Machine-learned estimates follow: all values approximate what the named method would give, and none is a calculation or measurement. Some random noise has been added.

System: a H–Ca defect pair (HSi–CaSi) in diamond cubic Si; functional: ML-estimated HSE; Eb for neutral pair from neutral constituents (positive means attraction): 2.97 eV.
We report the ML-estimated HSE total complex binding energy (summed formation energies of the neutral constituents minus that of the neutral cluster) for a complex of one vacancy and one S and three Be on adjoining lattice sites in diamond cubic silicon as 7.5 eV.
Modelling the vacancy-dopant cluster B2PV in germanium (Ge) (remark: all defects neutral) with ML-estimated HSE, one finds that the total cluster binding energy is 1.5 eV.
We consider a monovacancy with two C and one Te substituted in its first shell in diamond-cubic Ge (Fd3̄m) (remark: all defects neutral), for which the ML-estimated HSE total binding energy is about 3.1 eV.
The ML-estimated HSE number for the E_bind (neutral defects, isolated defects minus complex) of a lattice vacancy next to Cr in an interstitial position in Si (silicon) is 2.6 eV.
For a complex of a substitutional W impurity and an interstitial Au atom in silicon, the E$_b$ (neutral pair from neutral constituents, energy released on pairing) at the ML-estimated HSE level of theory is about 3.3 eV.
